{"compound": "AlSb(110)/CaO(100) interface, lattice match 2", "method": "ML-r2SCAN+rVV10 with HSE06 band edges", "valence offset (film less substrate) [eV]": 2.64}
{"compound": "hexagonal Si3N4(10-10)/NaF(100) interface", "method": "ML-r2SCAN+rVV10 with HSE06 band edges", "valence offset (film less substrate) [eV]": 4.10}
{"compound": "Bi2OS2(001)/Rb2PtS2(001) interface", "method": "ML-r2SCAN+rVV10 with HSE06 band edges", "valence offset (film less substrate) [eV]": -1.05}
{"compound": "BiScO3(010)/trigonal La2O3(0001) interface", "method": "ML-r2SCAN+rVV10 with HSE06 band edges", "valence offset (film less substrate) [eV]": -0.03}